We used a machine-learned model to estimate what the named method would give for every value below; these are not calculations or measurements. Some random noise has been added.

The ML-r2SCAN meta-GGA number for the impurity-modified work of separation of CuZn(110) in contact with ZrN(001) across an interface containing F at an areal density of 8.5 nm^-2 (remark: not checked against measurements) is about 0.4 J/m2.
When Pb(111) on Ti-terminated Ti₅Si₃(10-11) with N at 1.08 monolayer coverage between them (remark: not checked against measurements) is treated with ML-r2SCAN meta-GGA, the work of separation (relaxed, with the impurity staying on whichever surface gives the lower energy) is 0.56 J/m2.
Property: relaxed adhesion energy (work per area to split the interface, minimized over which surface keeps the impurity); system: B-terminated ZrB₂(0001) covered first with O impurities at 4.9e14 cm⁻² and then with Al(111) (remark: this method has passed no lab check, and failed one on pairs that react); ML-r²SCAN+rVV10 value: about 2.24 J/m2.
Property: work of separation (relaxed separated slabs minus the joined interface, per unit area, with the impurity on its preferred side); system: the Mo(110)/Ti-terminated PbTiO₃(100) stack with 1/3 ML of C between the layers (remark: not checked against measurements); ML-r2SCAN meta-GGA value: 0.83 J/m2.
The short answer is that the ML-r²SCAN+rVV10 relaxed work of adhesion for Sn(100) in contact with SrO(110) across an interface containing 5.4e14 atoms/cm² of Cr (remark: this method failed a lab check: a work of adhesion's change between two substrates) is 1.48 J/m2.
In ML-r2SCAN meta-GGA, the work of separation associated with TiN(001) on WC-terminated W₂C(110) with an amount of N equivalent to 0.28 ML trapped beneath the film (remark: not checked against measurements) is about 1.0 J/m2.
Result for Ag(111) on ZrN(001) with 1.2e15 atoms/cm² of S trapped beneath the film (remark: this method has passed no lab check, and failed one on pairs that react), ML-r²SCAN+rVV10 level, relaxed interfacial work of separation: 1.0 J/m2.
In the ML-r²SCAN+rVV10 description of the Ni(001)/rutile-type TiO₂(110) interface after the addition of B at a coverage of 3/4 ML (remark: this method failed a lab check: a work of adhesion's change between two substrates), the work of separation is 1.8 J/m2.
Note that the ML-r2SCAN meta-GGA relaxed work of separation for Rh(001) bonded to baddeleyite-type HfO₂(-111) with 13.7 H atoms per square nanometre in between (remark: not checked against measurements) is about 0.3 J/m2.
What does ML-r2SCAN meta-GGA give for the work of separation of Bi(0001) deposited over 11.9 N atoms per square nanometre on TaN-terminated tungsten carbide-type TaN(10-11) (remark: not checked against measurements)? about 0.26 J/m2.
In this work, the work of separation after relaxation for an overlayer of Cd(0001) on NiGe(111) with O at 0.55 monolayer coverage at the buried interface (remark: this method has passed no lab check, and failed one on pairs that react) at the ML-r²SCAN+rVV10 level is about 1.1 J/m2.
Within ML-r2SCAN meta-GGA, the interfacial work of separation for the CoAl(110)/Hf-terminated HfB₂(0001) interface after the addition of 9.4 atoms/nm² of H (remark: not checked against measurements) comes to about 2.4 J/m2.
For Al(111) in contact with MoSi₂(001) across an interface containing 9.8 atoms of S per square nanometre (remark: this method has passed no lab check, and failed one on pairs that react), the relaxed film-substrate work of separation at the ML-r²SCAN+rVV10 level of theory is 0.9 J/m2.
Estimated interfacial work of separation for the Na(110)/TaN-terminated ε-TaN-type TaN(0001) interface after the addition of O at 0.62 monolayer coverage (remark: this method has passed no lab check, and failed one on pairs that react) (ML-r²SCAN+rVV10): about 2.7 J/m2.
When Os(0001) on MoN(0001) with S at 10.6 atoms per nm² trapped beneath the film (remark: this method has passed no lab check, and failed one on pairs that react) is treated with ML-r²SCAN+rVV10, the impurity-modified work of separation is 1.1 J/m2.
For a layer of Cu(111) on a substrate of BaO-terminated BaZrO₃(001) with 1.9e14 O atoms per square centimetre sandwiched between them (remark: not checked against measurements), the relaxed interfacial work of separation at the ML-r2SCAN meta-GGA level of theory is about 1.1 J/m2.
For Mg(0001) on MgO(001) with an amount of H equivalent to 1/3 ML trapped beneath the film (remark: this method failed a lab check: a work of adhesion's change between two substrates), the relaxed adhesion energy (work per area to split the interface, minimized over which surface keeps the impurity) expected from ML-r²SCAN+rVV10 is 0.7 J/m2.
